Estimates, from a fitted model

# ML-estimated Debye temperature [kelvin]; ML-estimated shear modulus [GPa]; ML-estimated highest phonon frequency [cm⁻¹]; ML-estimated volume per atom [Å³/atom]
MnNRb = 248 20.8 600 19.32
Hf₃Os = 244 60 190 19.84
LiSiCl5 = 209 6.3 590 25.5
Ni12As5 = 330 49.4 290 12.15
Sr₀.₇₃Sc₀.₂₇MnSi = 335 41.5 340 21.1
BaGd2Mg2O7 = 440 73 650 13.36
SmPt2B2 = 256 53 730 14.45
HgCd₃S₃.₄Te₀.₆ (P-1, no. 2) = 184 16.9 310 26.1
AuMo2 = 332 89 270 16.02
AsCCsO = 138 6.3 1900 27.1
B₃GdNi = 528 112 840 10.88
Cr₂OSn₄ = 241 35.2 370 19.22
Ge₃Ru₇ = 365 86 290 13.84
BaKP = 205 13.6 200 33.9
AuGeTa (Ima2, no. 46) = 250 59 240 16.55
Ba₂Hg₃S₁₆Sb₆Sn₂ = 199 16.5 340 25.7